# Neural-network predictions for possibly hypothetical materials (not calculations)

With ML-r2SCAN with HSE06's shift, we obtain for Y-Ga-O-N glass (cation ratio Y:Ga = 54:46, N/(N+O) = 0.15) (remark: a learned potential made the glass; this method failed a lab check) a predicted Tauc gap of 3.78 eV.
With ML-r2SCAN with hybrid band edges, we obtain for an a-Sc$_{2}$O$_{3}$/InGaP$_{2}$ gate stack (remark: a learned potential made the glass; this method failed a lab check) an electron barrier of 1.85 eV.
Calculations on S and Sb on each other's sites in Sb5S4 [I4/m] (charge: 0) with ML-DFT-r2SCAN yield an energy to exchange two nearby atoms of 0.93 eV.
Calculations on Zr$_{0.66}$Lu$_{0.18}$La$_{0.08}$Y$_{0.08}$O$_{x}$ glass with ML-r2SCAN+rVV10 (remark: a learned potential made the glass) yield a formation energy of -3.74 eV/atom.
With ML-DFT-PBEsol, we obtain for CuNiP4 [P21212] a shear modulus of 74 GPa.
Calculations on Ga–Ge–Se glass (16 at.% Ga, 59 at.% Ge and 25 at.% Se) with ML-r2SCAN+rVV10 (remark: a learned potential made the glass) yield a density of 5.08 g/cm³.
Calculations on palladium(001)/Ta-terminated 211 MAX-type Ta$_{2}$AlC(0001) with ML-r2SCAN+rVV10 (remark: this method failed a lab check) yield a work of separation of 5.79 J/m².
Calculations on Cl on O's site in Zr3GeO8 [I-42m] (in the growth that favours it most) with ML-r2SCAN with HSE06 band edges (remark: further charges may be stable) yield a formation energy with Fermi level in mid gap of 1.95 eV.
With an ML model of the study of a defect (r2SCAN, against HSE06's band edges), we obtain for a La atom occupying a Ca lattice site in cubic Ca$_{3}$MgO$_{4}$ [Pm$\bar{3}$m] (remark: further charges may be stable) a defect's formation energy in mid-gap, under the growth that favours it of -0.53 eV.
Calculations on antimony(0001)/monolayer molybdenum ditelluride with ML-r2SCAN+rVV10 yield a unrelaxed work of separation of 0.27 J/m².
With ML-r2SCAN+rVV10, we obtain for molybdenum(110)/B-terminated rhenium diboride-type rhenium diboride (0001) (remark: this method failed a lab check) a work of separation of 4.77 J/m².
Calculations on orthorhombic ZnSeO$_{3}$ (zinc selenite) [Pbca] with ML-DFT-r2SCAN yield a static permittivity of 8.7.